# Values estimated by a neural network for possibly hypothetical materials (not first-principles results)

ML-r2SCAN+rVV10 gives non-crystalline Ga–Sn–In–Zn–O (15.4 at.% Ga, 15 at.% Sn, 4.1 at.% In, 3 at.% Zn and 62.4 at.% O) (remark: a learned potential made the glass) a Young's modulus of 124 GPa.

ML-r2SCAN+rVV10 predicts that amorphous Zr65Ta28Ti7 oxide (remark: a learned potential made the glass) has a Young's modulus of 125 GPa.

ML-r2SCAN+rVV10 predicts that amorphous Ge39B31Al30 oxynitride with 40% N (remark: a learned potential made the glass) has a Young's modulus of 113 GPa.

ML-r2SCAN+rVV10 gives non-crystalline GeSbTe (atomic ratio Ge:Sb:Te = 12:48:40) (remark: a learned potential made the glass) a Young's modulus of 25.3 GPa.

ML-r2SCAN+rVV10 predicts that amorphous La43Zr29Hf28 oxynitride with 50% N (remark: a learned potential made the glass) has a Young's modulus of 104 GPa.

ML-r2SCAN+rVV10 predicts that non-crystalline BC (atomic ratio B:C = 26:74, density 3.311 g/cm³) (remark: a learned potential made the glass) has a Young's modulus of 713 GPa.

ML-r2SCAN+rVV10 predicts that non-crystalline Sn–Hf–Zn–O (22 at.% Sn, 8.4 at.% Hf, 4.5 at.% Zn and 65.2 at.% O) (remark: a learned potential made the glass) has a Young's modulus of 130 GPa.

ML-r2SCAN+rVV10 gives non-crystalline Al–Ta–O (19 at.% Al, 15 at.% Ta and 66 at.% O) (remark: a learned potential made the glass) a Young's modulus of 117 GPa.

ML-DFT (r2SCAN) predicts that amorphous Zr16Mo26Cu28Ti30 (remark: a learned potential made the glass; the modulus is about 15% above a fully relaxed glass's) has a Young's modulus of 98 GPa.

ML-DFT (r2SCAN) gives a-ZrWB (atomic ratio Zr:W:B = 59:5:36) (remark: a learned potential made the glass; the modulus is about 15% above a fully relaxed glass's) a Young's modulus of 132 GPa.

ML-r2SCAN+rVV10 predicts that non-crystalline Ti–B–O (23.3 at.% Ti, 12 at.% B and 64.7 at.% O) (remark: a learned potential made the glass) has a Young's modulus of 93 GPa.

ML-r2SCAN+rVV10 predicts that non-crystalline Hf–Zr–Ta–O (17.4 at.% Hf, 12.5 at.% Zr, 3 at.% Ta and 67.2 at.% O) (remark: a learned potential made the glass) has a Young's modulus of 141 GPa.